Approximate values from a learned model:

(001) In$_{3}$ONS$_{2}$ surface in C2/m, No. 12, from the bulk band edges by ML-HSE06 => IP 6.98 eV
(102) BaLiSeF surface in P4/nmm, No. 129, from the bulk band edges by ML-HSE06 => IP 4.93 eV
Cs3MgTiBr9 in P6322, (11-21) surface, from the bulk band edges by ML-HSE06 => IP 7.12 eV
Al2(CN2)3 in R-3c, (10-11) surface, from the bulk band edges by ML-HSE06 => IP 8.40 eV
(001) C$_{2}$Ge$_{3}$O$_{8}$ surface in C2/m, No. 12, from the bulk band edges by ML-HSE06 => IP 7.20 eV
(010) CaIn$_{2}$Te$_{2}$S$_{2}$ surface in Cccm, No. 66, from the bulk band edges by ML-HSE06 => IP 5.01 eV
LaCrO3 in Pnma, (110) surface, from the bulk band edges by ML-r²SCAN => IP 4.51 eV
(101) NaLuP$_{2}$Se$_{6}$ surface in P$\bar{1}$, No. 2, from the bulk band edges by ML-r²SCAN => IP 5.72 eV
(100) Zn$_{3}$In$_{3}$Se$_{13}$ surface in C2, No. 5, from the bulk band edges by ML-r2SCAN+rVV10 => IP 5.65 eV
(110) KNiFP$_{3}$O$_{10}$ surface in C2/c, No. 15, from the bulk band edges by ML-HSE06 => IP 8.98 eV
(001) BaEuF$_{4}$ surface in I4$_{1}$/amd, No. 141, from the bulk band edges by ML-HSE06 => IP 3.49 eV
(010) Sr$_{3}$Sn$_{2}$O$_{7}$ surface in Ccce, No. 68, from the bulk band edges by ML-r²SCAN => IP 4.60 eV
(001) BaPd$_{2}$F$_{8}$ surface in C2/m, No. 12, from the bulk band edges by ML-r²SCAN => IP 8.00 eV
SnGe in Cmm2, (001) surface, from the bulk band edges by ML-r²SCAN => IP 4.57 eV
CaCd2Sb2 in P-3m1, (01-11) surface, from the bulk band edges by ML-HSE06 => IP 4.09 eV
(010) C$_{5}$H$_{11}$MnNO$_{6}$ surface in Cc, No. 9, from the bulk band edges by ML-r2SCAN+U => IP 5.34 eV